Compound; Symmetry; Case; Theory; Remark; Result
NdLuSc₂O₆; Pmc2₁; (010) face, from the bulk band edges; ML-HSE06; 4f levels left out; VBM depth below vacuum 6.49 eV
Cd3HgTe4; I-42m; N on Te's site, in the growth that favours it most; ML-r²SCAN+rVV10 with HSE06 band edges; further charges may be stable; energy of defect formation with the Fermi level at the gap centre 3.69 eV
amorphous Ta74Fe21Si5 oxide; -; -; ML-r²SCAN with HSE06's shift; "a learned potential made the glass; this method failed a lab check"; estimated Tauc gap 4.50 eV
P-AuBr (001)/tetragonal Si₃Ge (112) [diamond structure (110)] heterostructure; -; -; ML-r²SCAN+rVV10 with HSE06 band edges; -; valence band lineup (AuBr measured from Si₃Ge) -0.51 eV
Rb₃Cu₂MgF₉; C2/m; -; ML-r²SCAN; -; εs 7.0
amorphous Sb43Se57; -; -; ML-HSE06; a learned potential made the glass; estimated Eg (without band tails) 1.74 eV
tetragonal CuAlSe₂ (103)/half-Heusler LiZnN (110) heterostructure; -; -; ML-r²SCAN+rVV10 with HSE06 band edges; -; valence band lineup (CuAlSe₂ measured from LiZnN) -0.04 eV
Na2LaAcTe4; P21/c; -; ML-r²SCAN; -; average LTC at 300 K excluding isotope scattering, from r2SCAN Boltzmann transport calculations 1.05 W m-1 K-1